# Machine-learning estimates for materials that may not exist

Cu8SrBa3Te8 (Pm) / ML-DFT-r2SCAN / modulus of elasticity in shear: 21.1 GPa
a-Si–Sb–Se (46 at.% Si, 25 at.% Sb and 29 at.% Se) / ML-DFT-HSE06 (remark: a learned potential made the glass) / estimated energy gap excluding band tails: 1.70 eV
a-AlYZrOx (Al:Y:Zr = 83:11:6) / ML-r2SCAN+rVV10 (remark: a learned potential made the glass) / material density: 3.60 g/cm3
Nb4Ni3Ge3B4 (F-43m) / ML-DFT-r2SCAN (remark: without LO-TO splitting) / ω_max(Γ): 669 1/cm
crystalline Re3Ni/a-HfO2 interface, interfacial oxygen 2 nm⁻² / ML-DFT-r2SCAN (remark: a learned potential made the glass) / unrelaxed work of adhesion: 2.13 J m-2
a-SiO2/(V,Te)Ox/a-HfO2 (V:Te = 75:25 in the interlayer) / ML-DFT-r2SCAN (remark: a learned potential made the glass; this method failed a lab check; the HfO2 is largely crystalline) / ΔVth: -0.474 V
NbBaCsSe4 (P2_1/m) / ML-r2SCAN+rVV10 / K0: 18.9 GPa
Na2Fe3O6 (P-1) / ML-r2SCAN+U / effective hole mass: 4.1 m0
SrTl(110) contact to BaPdS2(010) / ML-r2SCAN+rVV10 with HSE06 band edges (remark: this method failed a lab check) / n-type barrier height: 0.03 eV
Ti2Mg3O7 (Imm2) / ML-DFT-r2SCAN / electronic contribution to the dielectric constant: 4.38
MgIn on GaAs(001) / ML-r2SCAN with HSE06 band edges (remark: this method failed a lab check) / n-type barrier height: 0.49 eV
LiTe2 (Pa-3), Li migration by the vacancy mechanism, path: the easiest / ML-r2SCAN on a learned potential's paths / barrier height for migration: 0.51 eV
a-Ge–Si–As–Te (10 at.% Ge, 21 at.% Si, 43 at.% As and 26 at.% Te) / ML-r2SCAN+rVV10 (remark: a learned potential made the glass) / modulus of elasticity in tension: 29.1 GPa
Cu3TaS4(110) on BaS(100) / ML-r2SCAN+rVV10 with HSE06 band edges / hole barrier from Cu3TaS4 into BaS: 0.34 eV
(10-1) ZrAg2F6 surface (P2_1/c), from the bulk band edges / ML-DFT-r2SCAN / IP: 7.07 eV
OsLaBa2O6 (Fm-3m) / ML-DFT-HSE06 / electronic contribution to the dielectric constant: 4.73
NiSi2(110)/monolayer SnO contact / ML-r2SCAN+rVV10 / rigid work of separation: 0.92 J m-2
LiRhO2(10-14)/YN(100) interface / ML-r2SCAN+rVV10 (remark: this method failed a lab check) / work of separation W_sep: 1.77 J m-2
InN(11-20)/CoCr2O4(100) interface / ML-r2SCAN+rVV10 (remark: this method failed a lab check) / work of separation W_sep: 2.51 J m-2
In0.625Al0.375P/Si0.125Ge0.84375Sn0.03125 on Si0.21875Ge0.78125(001) / ML-HSE06 with spin–orbit coupling (remark: this method failed a lab check) / hole barrier from In0.625Al0.375P into Si0.125Ge0.84375Sn0.03125: -1.09 eV
Zn5SeS4 (I-4m2), selenium-on-zinc antisite (Se_Zn) / ML-r2SCAN with HSE06 band edges (remark: further charges may be stable) / (+1/0) donor level above the valence band: 0.72 eV
amorphous Si63Al25Y12 oxide / an ML model of a learned potential / mass density ρm: 2.66 g/cm3
a-Al-Zr-Hf-O-N (cation ratio Al:Zr:Hf = 38:36:26, N/(N+O) = 0.5) / ML-r2SCAN+rVV10 (remark: a learned potential made the glass) / material density: 6.10 g/cm3
(111) Ca2Si5N8 surface (C2/m) / ML-DFT-r2SCAN / surface energy per unit area: 1.95 J m-2